Q: What does ML-r2SCAN meta-GGA give for Ba2Rh17 (R-3m)?
A: The intraband plasma frequency is 3.65 eV.

Task: estimate the ML model of the study of adsorption in HSE06+D4 (starting from r²SCAN's structures) result for a (101) slab of Ca8AlVAu2 (P2/m).
Answer: energy of adsorption of OH from the D4-corrected HSE06 hybrid functional -2.50 eV

Task: estimate the ML-r2SCAN meta-GGA result for Ba3Ge2O7 (I4/mmm).
Answer: static εr 21.2

Task: estimate the ML-r²SCAN+rVV10 result for the Co(0001)/SnO monolayer contact.
Answer: unrelaxed separation energy per unit area 1.58 J/m^2